Machine-learning estimates, not calculations

When N on the O sublattice with the Y-on-Sc substitution as its nearest neighbour in C-type Sc2O3 is calculated with ML-HSE06 (remark: shallow levels aren't counted), the 0/-1 ionization level above the VBM is 2.19 eV.

When the K interstitial adjacent to substitutional N on the O site in bixbyite In2O3 is calculated with estimated HSE06 (remark: shallow levels aren't counted), the transition level above valence band (+1/0) is 1.45 eV.

We ran surrogate HSE06 on the As_N-Ba_Ga complex in wurtzite GaN (remark: shallow levels aren't counted) and found that its transition level above valence band (0/-1) is 1.56 eV.

When the As_Zr-N_O complex in Hf0.5Zr0.5O2 in hafnia's polar orthorhombic form, with Hf and Zr in alternate (001) planes is calculated with surrogate HSE06 (remark: shallow levels aren't counted), the transition level above valence band (+4/+2) is 1.74 eV.

When the first-neighbour pair formed by one Ni atom in place of a host Si atom and substitutional N on the O site in zircon, ZrSiO4 is calculated with ML-estimated HSE06 (remark: shallow levels aren't counted), the transition level above valence band (+4/+3) is 0.78 eV.

We ran ML-estimated HSE06 on the Cl_O substitutional defect with substitutional Cd on the Al site as its nearest neighbour in θ-Al2O3 in C2/m (remark: shallow levels aren't counted) and found that its +1/0 thermodynamic level (from VBM) is 0.53 eV.

We ran ML-estimated HSE06 on a vacant Ge site paired with a C atom at an interstitial site in rutile GeO2 in P42/mnm (remark: shallow levels aren't counted) and found that its thermodynamic +2/0 level above the valence band is 1.49 eV.

We ran ML-predicted HSE06 on the Al_C-Cu_i complex in C in Fd-3m (remark: shallow levels aren't counted) and found that its energy of the +1/0 transition above the valence band top is 0.36 eV.

When the F_S-La_Mo pair in bulk 2H-MoS2 is calculated with estimated HSE06 (remark: shallow levels aren't counted), the transition level above valence band (0/-1) is 0.98 eV.

We ran ML-HSE06 on a Ge atom occupying a Si site paired with K replacing a Si atom in alpha-quartz SiO2 in P3221 (remark: shallow levels aren't counted) and found that its -2/-3 thermodynamic level (from VBM) is 3.89 eV.

We ran ML-HSE06 on a complex of a boron atom occupying a germanium site and a Ni_i interstitial in SiGe, ordered as zinc blende (the real alloy is random) (remark: shallow levels aren't counted) and found that its ε(0/-1) above the valence band maximum is 0.41 eV.

We ran surrogate HSE06 on Mo on B's site next to interstitial Cl in bulk hexagonal BN (remark: shallow levels aren't counted) and found that its thermodynamic charge transition level (0/-1) from the valence band is 4.35 eV.

We ran ML-HSE06 on an antimony atom occupying a copper site next to a hydrogen atom at an interstitial site in Cu2O in Pn-3m (remark: shallow levels aren't counted) and found that its transition level for +1/0 relative to the VBM is 1.75 eV.

We ran ML-estimated HSE06 on the Li interstitial immediately neighbouring a single Li interstitial in monoclinic HfO2 (remark: shallow levels aren't counted) and found that its location of ε(+2/0) above the valence band edge is 4.99 eV.

When the Li_Si-K_i pair in β-Si3N4 in P63/m is calculated with ML-estimated HSE06 (remark: shallow levels aren't counted), the 0/-1 charge-state transition energy above the VBM is 1.42 eV.

We ran ML-HSE06 on the nearest-neighbour pair of a vacancy on the As sublattice and F on the As sublattice in zinc-blende AlAs (remark: shallow levels aren't counted) and found that its ε(+3/+2) above the valence band maximum is 0.42 eV.